## Sc3BS6 (space group Cmc21)
ML-r²SCAN+rVV10 results
remark: without LO-TO splitting
highest optical phonon frequency at Γ: 630 cm⁻¹

## Hf2O5Se (space group C2/m)
ML-r2SCAN results
static k value: 14

## Ru2CaCP (space group Cmcm)
ML-r2SCAN results
α_V/3 at 300 K: 8 ppm/K

## Co0.72Ta0.17Hf0.11 glass
ML-r2SCAN results
remark: a learned potential made the glass
density ρ: 11.8 g/cm3

## CdS0.9375Te0.0625/In0.75Ga0.25As0.25Sb0.75 on InP(001)
ML-HSE06 + SOC results
remark: this method failed a lab check
valence band offset of the first layer with respect to the second layer: -1.9 eV

## CaOs in contact with a-HfSiO4, with 4.5 interfacial O atoms per nm²
ML-r2SCAN results
remark: a learned potential made the glass
work per unit area to separate the interface without relaxation: 2.1 J m⁻²

## Ag2In8As7Te3 (space group Cm)
ML-r²SCAN+rVV10 results
B_0: 52 GPa

## interface of CdTe with Zn0.375Mg0.625Se0.875Te0.125 grown on Zn0.125Cd0.875Se(001)
ML-HSE06 + SOC results
remark: this method failed a lab check
valence band offset of the first layer with respect to the second layer: 1.2 eV

## Cu10Ti3GeSb4O28 (space group R3)
ML-r2SCAN results
remark: without LO-TO splitting
highest optical phonon frequency at Γ: 776 cm⁻¹

## Fd-3m Ca2Nb2O7(110) on a P42/nmc HfO2(101) substrate
ML-r²SCAN+rVV10 with HSE06 band edges results
valence band offset of the film with respect to the substrate: 1.4 eV

## Fd-3m Ge(100) on an I4/mmm BaO2(001) substrate, coincidence cell 2
ML-r²SCAN+rVV10 with HSE06 band edges results
valence band offset of the film with respect to the substrate: 1.7 eV

## Be3SiO5 (space group P21)
ML-r²SCANh results
static k value: 6.1

## Sn15Na14Se35S (space group Pbca), Se interstitial
ML-r²SCAN+rVV10 with HSE06 band edges results
remark: further charges may be stable
(+/0) charge transition level above the VBM: 0.5 eV

## PbCrO4 (space group P21/c)
ML-HSE06 results
estimated band gap E_g: 3.0 eV

## amorphous Ge28Si16Se56
an ML model of a learned potential results
density ρ: 4.0 g/cm3

## C5H8O5 (space group P-1)
ML-r2SCAN results
high-frequency dielectric constant ε_∞ (r2SCAN): 2.4